These calculated values have been blurred a little, so none is exact

## zinc-blende BN, O_N substitution
approximate HSE06 results
transition level above valence band (+1/-1): 5.21 eV